junction between β-Al1.25In0.5Ga0.25O3 and β-AlIn0.25Ga0.75O3 on a (001) β-Al0.75In0.25GaO3 substrate
functional: an ML model of a dielectric-dependent hybrid + SOC
remark: this method failed a lab check
conduction band offset Ec(β-AlIn0.25Ga0.75O3) − Ec(β-Al1.25In0.5Ga0.25O3): 0.10 eV

LaAl0.75Sc0.25O3/AgTaO3 on Ba0.5Ca0.5SnO3(001)
functional: an ML model of a dielectric-dependent hybrid + SOC
remark: this method failed a lab check
conduction band offset Ec(AgTaO3) − Ec(LaAl0.75Sc0.25O3): -2.05 eV

junction between SrZr0.5Sn0.5O3 and Ba0.5Sr0.5ZrO3 on a (001) Ba0.5Pb0.5ZrO3 substrate
functional: an ML model of a dielectric-dependent hybrid + SOC
remark: this method failed a lab check
conduction band offset Ec(Ba0.5Sr0.5ZrO3) − Ec(SrZr0.5Sn0.5O3): -0.83 eV

junction between Ba0.5Pb0.5Hf0.5Sn0.5O3 and PbZrO3 on a (001) BaTiO3 substrate
functional: an ML model of a dielectric-dependent hybrid + SOC
remark: this method failed a lab check
conduction band offset Ec(PbZrO3) − Ec(Ba0.5Pb0.5Hf0.5Sn0.5O3): -0.55 eV

junction between BaTiO3 and KTa0.5Nb0.5O3 on a (001) KNbO3 substrate
functional: an ML model of a dielectric-dependent hybrid + SOC
remark: this method failed a lab check
conduction band offset Ec(KTa0.5Nb0.5O3) − Ec(BaTiO3): -0.17 eV

AgTaO3/LaAl0.25Ga0.75O3 on PbSnO3(001)
functional: an ML model of a dielectric-dependent hybrid + SOC
remark: this method failed a lab check
conduction band offset Ec(LaAl0.25Ga0.75O3) − Ec(AgTaO3): 1.56 eV

junction between BaTiO3 and Sr0.5Pb0.5Hf0.75Ti0.25O3 on a (001) SrHfO3 substrate
functional: an ML model of a dielectric-dependent hybrid + SOC
remark: this method failed a lab check
conduction band offset Ec(Sr0.5Pb0.5Hf0.75Ti0.25O3) − Ec(BaTiO3): 0.98 eV

junction between LaScO3 and YLuO3 on a (001) YAl0.25Lu0.75O3 substrate
functional: an ML model of a dielectric-dependent hybrid + SOC
remark: this method failed a lab check
conduction band offset Ec(YLuO3) − Ec(LaScO3): 0.53 eV

β-Al0.25In0.5Ga1.25O3/β-Al0.75Ga1.25O3 on β-Ga2O3(010)
functional: an ML model of a dielectric-dependent hybrid + SOC
remark: this method failed a lab check
conduction band offset Ec(β-Al0.75Ga1.25O3) − Ec(β-Al0.25In0.5Ga1.25O3): 1.09 eV

junction between β-Al0.5Ga1.5O3 and β-Al0.5In0.5GaO3 on a (010) β-Al0.25Ga1.75O3 substrate
functional: an ML model of a dielectric-dependent hybrid + SOC
remark: this method failed a lab check
conduction band offset Ec(β-Al0.5In0.5GaO3) − Ec(β-Al0.5Ga1.5O3): -0.63 eV

junction between PbSn0.5Ti0.5O3 and Sr0.5Pb0.5ZrO3 on a (001) Sr0.5Pb0.5ZrO3 substrate
functional: an ML model of a dielectric-dependent hybrid + SOC
remark: this method failed a lab check
conduction band offset Ec(Sr0.5Pb0.5ZrO3) − Ec(PbSn0.5Ti0.5O3): 1.35 eV

junction between Ba0.5Sr0.5HfO3 and SrZrO3 on a (001) SrSnO3 substrate
functional: an ML model of a dielectric-dependent hybrid + SOC
remark: this method failed a lab check
conduction band offset Ec(SrZrO3) − Ec(Ba0.5Sr0.5HfO3): -0.13 eV

Sr0.5Pb0.5Sn0.75Ti0.25O3/Sr0.5Ca0.5Zr0.75Ti0.25O3 on KNbO3(001)
functional: an ML model of a dielectric-dependent hybrid + SOC
remark: this method failed a lab check
conduction band offset Ec(Sr0.5Ca0.5Zr0.75Ti0.25O3) − Ec(Sr0.5Pb0.5Sn0.75Ti0.25O3): -0.10 eV

junction between LaGa0.75In0.25O3 and SrHf0.25Sn0.75O3 on a (001) KNbO3 substrate
functional: an ML model of a dielectric-dependent hybrid + SOC
remark: this method failed a lab check
conduction band offset Ec(SrHf0.25Sn0.75O3) − Ec(LaGa0.75In0.25O3): -0.54 eV

junction between BaTiO3 and BaZr0.5Ge0.5O3 on a (001) PbTi0.5Ge0.5O3 substrate
functional: an ML model of a dielectric-dependent hybrid + SOC
remark: this method failed a lab check
conduction band offset Ec(BaZr0.5Ge0.5O3) − Ec(BaTiO3): 2.47 eV

junction between β-AlGaO3 and β-AlIn0.5Ga0.5O3 on a (010) β-Al0.75Ga1.25O3 substrate
functional: an ML model of a dielectric-dependent hybrid + SOC
remark: this method failed a lab check
conduction band offset Ec(β-AlIn0.5Ga0.5O3) − Ec(β-AlGaO3): -1.20 eV

junction between LaSc0.25In0.75O3 and KTaO3 on a (001) SrTiO3 substrate
functional: an ML model of a dielectric-dependent hybrid + SOC
remark: this method failed a lab check
conduction band offset Ec(KTaO3) − Ec(LaSc0.25In0.75O3): -2.15 eV

β-Al0.75In0.25GaO3/β-Al1.5In0.5O3 on β-Al1.5Ga0.5O3(−201)
functional: an ML model of a dielectric-dependent hybrid + SOC
remark: this method failed a lab check
conduction band offset Ec(β-Al1.5In0.5O3) − Ec(β-Al0.75In0.25GaO3): 0.44 eV

junction between BiGaO3 and Ba0.5Pb0.5SnO3 on a (001) BaSnO3 substrate
functional: an ML model of a dielectric-dependent hybrid + SOC
remark: this method failed a lab check
conduction band offset Ec(Ba0.5Pb0.5SnO3) − Ec(BiGaO3): -0.57 eV

junction between LaGa0.75Sc0.25O3 and Ca0.5Pb0.5ZrO3 on a (001) SrTiO3 substrate
functional: an ML model of a dielectric-dependent hybrid + SOC
remark: this method failed a lab check
conduction band offset Ec(Ca0.5Pb0.5ZrO3) − Ec(LaGa0.75Sc0.25O3): -1.12 eV

junction between NaTa0.5Sb0.5O3 and KTa0.5Sb0.5O3 on a (001) SrSnO3 substrate
functional: an ML model of a dielectric-dependent hybrid + SOC
remark: this method failed a lab check
conduction band offset Ec(KTa0.5Sb0.5O3) − Ec(NaTa0.5Sb0.5O3): 0.04 eV

junction between BaTiO3 and LaScO3 on a (001) AgTa0.75Nb0.25O3 substrate
functional: an ML model of a dielectric-dependent hybrid + SOC
remark: this method failed a lab check
conduction band offset Ec(LaScO3) − Ec(BaTiO3): 2.83 eV

junction between β-Al0.5In0.25Ga1.25O3 and β-AlIn0.5Ga0.5O3 on a (−201) β-AlGaO3 substrate
functional: an ML model of a dielectric-dependent hybrid + SOC
remark: this method failed a lab check
conduction band offset Ec(β-AlIn0.5Ga0.5O3) − Ec(β-Al0.5In0.25Ga1.25O3): -0.03 eV

SrTiO3/BiLuO3 on NaNbO3(001)
functional: an ML model of a dielectric-dependent hybrid + SOC
remark: this method failed a lab check
conduction band offset Ec(BiLuO3) − Ec(SrTiO3): 1.10 eV